Output of a DFT surrogate for real and hypothetical materials (not simulated directly)

Within ML-r²SCAN+U+rVV10, NaFe2AgSe4O16 (P21) is found to have an energy gain of the FM state over the most stable alternative spin configuration of -9 meV per magnetic atom.
Within ML-r²SCAN, SiVSe6 (C2) is found to have an energy gain of the FM state over the most stable alternative spin configuration of -6 meV per magnetic atom.
hexagonal CuNiSe2 (P-6m2) was studied in ML-r²SCAN, where its energy gain of the FM state over the most stable alternative spin configuration equals -10 meV per magnetic atom.
Within ML-r²SCAN, Ti2Mn3Rh4 (P4/mmm) is found to have an energy gain of the FM state over the most stable alternative spin configuration of -39 meV per magnetic atom.